BaCa8Sr4 (space group No. 12) by ML-r2SCAN -> plasma frequency 2.18 eV
AlEu2LaO (space group No. 123) by ML-r2SCAN -> plasma frequency 1.93 eV
Ge2H2Sb (space group No. 127) by ML-r²SCAN+rVV10 -> plasma frequency 5.16 eV
AsNi2 (space group No. 2) by ML-r2SCAN -> plasma frequency 3.40 eV
CaCu9Zn2 (space group No. 194) by ML-r2SCAN -> plasma frequency 5.60 eV
Y5Ni5AgIr3Pd9 (space group P6322) by ML-r2SCAN -> plasma frequency 2.63 eV
Fe10NiRh2W (space group No. 35) by ML-r2SCAN -> plasma frequency 3.63 eV
AgMn2Ru8Ti9 (space group No. 119) by ML-r2SCAN -> plasma frequency 2.96 eV
Mn2Zn2Zr3 (space group No. 1) by ML-r2SCAN -> plasma frequency 1.91 eV
Ca3OZn (space group No. 221) by ML-r2SCAN -> plasma frequency 3.83 eV
Mg18Pt2Zr (space group No. 164) by ML-r2SCAN -> plasma frequency 3.88 eV
AgCIrLa2 (space group No. 123) by ML-r2SCAN -> plasma frequency 3.96 eV
La5Pt2 (space group No. 15) by ML-r2SCAN -> plasma frequency 1.96 eV
Mg2MnCo3 (space group R-3m) by ML-r2SCAN -> plasma frequency 4.35 eV
FIr2SbSn (space group No. 11) by ML-r2SCAN -> plasma frequency 3.18 eV
BaCa5In3Mg3Zr3 (space group No. 99) by ML-r2SCAN -> plasma frequency 2.37 eV